Estimated by a model fitted to DFT

## cubic BAs, nitrogen–aluminum defect pair (N_{i}–Al_{B})
ML-predicted HSE06 results
remark: shallow levels aren't counted
ε(+1/0) − Ev: 0.33 eV

## wurtzite BeO (space group P63mc), Re on Be's site next to interstitial H
estimated HSE06 results
remark: shallow levels aren't counted
ε(-1/-2) − Ev: 8.15 eV

## monoclinic InGaZnO4 (space group P2/m), oxygen–tantalum defect pair (O_{i}–Ta_{Ga}), an ordered alloy
estimated HSE06 results
remark: shallow levels aren't counted
ε(+2/0) − Ev: 1.77 eV

## rutile SnO2 (space group P42/mnm), Li on Sn's site next to Nb on Sn's site
estimated HSE06 results
remark: shallow levels aren't counted
ε(0/-1) − Ev: 0.9 eV

## 3C-SiC, lithium–chlorine defect pair (Li_{i}–Cl_{Si})
estimated HSE06 results
remark: shallow levels aren't counted
ε(+3/+2) − Ev: 0.43 eV

## diamond cubic Si (space group Fd-3m), silver–silver defect pair (Ag_{Si}–Ag_{Si})
ML-estimated HSE06 results
remark: shallow levels aren't counted
ε(-1/-2) − Ev: 1.05 eV

## monoclinic ZrO2 (space group P2_1/c), lithium–carbon defect pair (Li_{i}–C_{O})
ML-HSE06 results
remark: shallow levels aren't counted
ε(+1/-1) − Ev: 2.73 eV

## theta-Al2O3, silicon–rhenium defect pair (Si_{Al}–Re_{Al})
surrogate HSE06 results
remark: shallow levels aren't counted
ε(+1/0) − Ev: 4.89 eV

## 2H-WS2 (space group P6_3/mmc), selenium–potassium defect pair (Se_{S}–K_{W})
surrogate HSE06 results
remark: shallow levels aren't counted
ε(-2/-3) − Ev: 1.13 eV

## ZrSiO4 (space group I41/amd), Mn on Zr's site next to Sc on Si's site
ML-predicted HSE06 results
remark: shallow levels aren't counted
ε(0/-1) − Ev: 1.42 eV

## zircon-type HfSiO4, manganese–boron defect pair (Mn_{Si}–B_{Si})
ML-predicted HSE06 results
remark: shallow levels aren't counted
ε(-3/-4) − Ev: 6.98 eV

## h-BN (space group P6_3/mmc), sodium–arsenic defect pair (Na_{i}–As_{B})
surrogate HSE06 results
remark: shallow levels aren't counted
ε(+2/+1) − Ev: 1.4 eV

## anatase TiO2 (space group I41/amd), Ca on Ti's site next to Nb on Ti's site
ML-HSE06 results
remark: shallow levels aren't counted
ε(+1/-1) − Ev: 1.16 eV

## B4 ZnO, copper–molybdenum defect pair (Cu_{i}–Mo_{Zn})
ML-estimated HSE06 results
remark: shallow levels aren't counted
ε(+5/+3) − Ev: 0.29 eV

## diamond (C), cobalt–phosphorus defect pair (Co_{i}–P_{C})
ML-estimated HSE06 results
remark: shallow levels aren't counted
ε(+2/+1) − Ev: 2.45 eV

## monoclinic ordered Hf0.5Zr0.5O2 (space group Pc), titanium–scandium defect pair (Ti_{Zr}–Sc_{Hf}), an ordered alloy
surrogate HSE06 results
remark: shallow levels aren't counted
ε(+1/0) − Ev: 0.62 eV

## wurtzite GaN, lanthanum–boron defect pair (La_{Ga}–B_{Ga})
surrogate HSE06 results
remark: shallow levels aren't counted
ε(+1/0) − Ev: 0.52 eV

## wurtzite AlN, iron–zinc defect pair (Fe_{i}–Zn_{Al})
estimated HSE06 results
remark: shallow levels aren't counted
ε(+2/+1) − Ev: 0.71 eV

## tetragonal SrTiO3 (space group I4/mcm), iron–nitrogen defect pair (Fe_{i}–N_{O})
surrogate HSE06 results
remark: shallow levels aren't counted
ε(+1/0) − Ev: 1.87 eV

## alpha-SnO, complex of interstitial vanadium and indium incorporated on the tin sublattice
ML-predicted HSE06 results
remark: shallow levels aren't counted
ε(+2/+1) − Ev: 0.58 eV

## β-Ga2O3 (space group C2/m), Ba on Ga's site next to S on O's site
ML-estimated HSE06 results
remark: shallow levels aren't counted
ε(+4/+3) − Ev: 0.86 eV

## zinc-blende InP (space group F-43m), interstitial Cu next to interstitial N
ML-estimated HSE06 results
remark: shallow levels aren't counted
ε(+2/+1) − Ev: 0.16 eV

## HfO2 (space group Pca21), interstitial C next to interstitial Cr
ML-HSE06 results
remark: shallow levels aren't counted
ε(-1/-2) − Ev: 4.32 eV

## diamond-cubic Ge (space group Fd-3m), chlorine–bismuth defect pair (Cl_{Ge}–Bi_{Ge})
estimated HSE06 results
remark: shallow levels aren't counted
ε(+1/0) − Ev: 0.45 eV